These calculated values have been blurred a little, so none is exact.

With approximate hybrid DFT (HSE06), the binding energy Eb (energy released on pairing) for Fermi level at the host's own trapped hole's level for Ca on Y's site next to a vacancy of Y in cubic Y2O3 (Ia-3) (remark: Ca_Y–v_Y(+2) can rearrange into a lower defect; the host may rearrange around Ca_Y–v_Y(+2); the host may rearrange around Ca_Y(+1); the host may rearrange around v_Y(+2); a lower state of v_Y(+2) may be missing) is 0.51 eV.
This section concerns a nearest-neighbor La_Hf–Mg_Hf pair in monoclinic hafnium(IV) oxide, whose energy of the lowest-lying structure found with net charge -3 and pair distance 4.54 Å, referenced to the closest pair in approximate DFT (r2SCAN) is about 0.07 eV.
With approximate r2SCAN (Ansatz, on VASP's structure), the electron injection barrier shift for substitutional P on Si site 1 (4 Si neighbors) in layer 3 of the a-Ti0.50(Si,Ge)0.50/Si0.5Ge0.5 contact (sample 23) is about -0.60 eV.
Checked the approximate hybrid DFT (HSE06) 3D migration energy barrier Em for aluminum interstitial migration in fluorite-type calcium difluoride (q = +1) and got about 1.1 eV.
For reference, the approximate hybrid DFT (HSE06) maximum E_saddle among steps that move the dopant for vacancy-mediated phosphorus diffusion on the nitrogen sublattice in zinc-blende boron nitride (q = +1) is about 5.2 eV.
Method: approximate DFT (r2SCAN); property: interfacial segregation energy (Si bulk reference); structure: an interfacial B_Ge or B_Si defect in the Si0.75Ge0.25/Si(110) heterostructure (at a coverage of 0.6 × 10¹⁴ atoms cm⁻²) (remark: the alloy is an ordered stand-in); value: about -0.06 eV.
Next is silicon interstitial migration in corundum aluminum(III) oxide (q = +4) (remark: r2SCAN's barrier changed by +0.51 eV from the smaller supercell to the larger, so it may not be converged in the cell's size), where approximate hybrid DFT (HSE06) puts the 3D migration energy barrier Em at about 2.91 eV.
